Estimated by a model fitted to DFT

Task: estimate the ML-estimated r²SCAN+rVV10 result for trigonal CaSb<sub>2</sub>O<sub>6</sub>(10-12) covered by ferroelectric orthorhombic HfO<sub>2</sub>(100).
Answer: interface separation energy 2.38 J/m²

Task: estimate the ML-estimated r²SCAN+rVV10 result for Pm-3m K3OI(100) on F-43m InAs(100).
Answer: interface separation energy 1.14 J/m²

Task: estimate the ML-estimated r²SCAN+rVV10 result for P63/mcm Y5Si3(0001) on I4/mcm TlInTe2(100) (remark: this method failed a lab check: work of separation).
Answer: interface separation energy 1.81 J/m²

Task: estimate the ML-estimated r²SCAN+rVV10 result for tetragonal ZnP<sub>2</sub>(001) covered by cubic ScPd<sub>3</sub>(100) (remark: this method failed a lab check: work of separation).
Answer: interface separation energy 1.87 J/m²

Task: estimate the ML-estimated r²SCAN+rVV10 result for P6/mmm BaAg5(11-21) on I4/mcm Ta5Ge3(101).
Answer: interface separation energy 2.62 J/m²

Task: estimate the ML-estimated r²SCAN+rVV10 result for rhombohedral HgIn(10-14) covered by hexagonal Cd(10-11).
Answer: interface separation energy 1.18 J/m²

Task: estimate the ML-estimated r²SCAN+rVV10 result for hexagonal Na<sub>3</sub>P(0001) covered by trigonal SrMg<sub>2</sub>As<sub>2</sub>(0001).
Answer: interface separation energy 0.72 J/m²

Task: estimate the ML-estimated r²SCAN+rVV10 result for cubic ScAs(100) covered by cubic V<sub>3</sub>Si(110).
Answer: interface separation energy 2.53 J/m²

Q: What does ML-estimated r²SCAN+rVV10 give for orthorhombic LaRh(001) covered by bcc V(110)?
A: The interface separation energy is 3.12 J/m².

Q: What does ML-estimated r²SCAN+rVV10 give for cubic LuPd(110) covered by cubic Pd<sub>3</sub>Sn(100)?
A: The interface separation energy is 3.73 J/m².

Task: estimate the ML-estimated r²SCAN+rVV10 result for MAX-phase Ti<sub>2</sub>AlN(0001) covered by hexagonal Ru(0001).
Answer: interface separation energy 5.84 J/m²

Task: estimate the ML-estimated r²SCAN+rVV10 result for cubic TiRu(100) covered by rock-salt InTe(111).
Answer: interface separation energy 2.5 J/m²

Task: estimate the ML-estimated r²SCAN+rVV10 result for rhombohedral Ba<sub>2</sub>BiSbO<sub>6</sub>(11-20) covered by hexagonal SrAs(10-10).
Answer: interface separation energy 1.57 J/m²

Task: estimate the ML-estimated r²SCAN+rVV10 result for fcc Pd(110) covered by C15 HfMo<sub>2</sub>(110).
Answer: interface separation energy 5.46 J/m²

Task: estimate the ML-estimated r²SCAN+rVV10 result for fcc Co(110) covered by monoclinic Ta<sub>2</sub>Te<sub>3</sub>(20-1).
Answer: interface separation energy 1.3 J/m²

Task: estimate the ML-estimated r²SCAN+rVV10 result for trigonal BaMg<sub>2</sub>Bi<sub>2</sub>(10-11) covered by tetragonal HfH<sub>2</sub>(101) (remark: this method failed a lab check: work of separation).
Answer: interface separation energy 0.86 J/m²

Task: estimate the ML-estimated r²SCAN+rVV10 result for fcc Ni(100) covered by tetragonal FePd(101).
Answer: interface separation energy 3.5 J/m²

Task: estimate the ML-estimated r²SCAN+rVV10 result for Pm-3m YAg(110) on P63/mmc Zn(0001).
Answer: interface separation energy 2.1 J/m²

Q: What does ML-estimated r²SCAN+rVV10 give for Pm-3m NbRh3(100) on Pm-3n Mo3Ga(110)?
A: The interface separation energy is 5.12 J/m².

Q: What does ML-estimated r²SCAN+rVV10 give for cubic SrF<sub>2</sub>(110) covered by orthorhombic Ag<sub>2</sub>SeO<sub>4</sub>(011)?
A: The interface separation energy is 0.8 J/m².

Q: What does ML-estimated r²SCAN+rVV10 give for loellingite FeAs<sub>2</sub>(101) covered by cubic SnF<sub>3</sub>(100)?
A: The interface separation energy is 0.54 J/m².

Task: estimate the ML-estimated r²SCAN+rVV10 result for Pm-3m SrMg(110) on F-43m BeTe(110) (remark: this method failed a lab check: work of separation).
Answer: interface separation energy 1.06 J/m²

Q: What does ML-estimated r²SCAN+rVV10 give for Pm-3m FeNi3(111) on Pm-3m TbZn(110)?
A: The interface separation energy is 3.39 J/m².

Q: What does ML-estimated r²SCAN+rVV10 give for orthorhombic Y<sub>3</sub>TaO<sub>7</sub>(100) covered by C15 HfMo<sub>2</sub>(110) (remark: this method failed a lab check: work of separation)?
A: The interface separation energy is 2.7 J/m².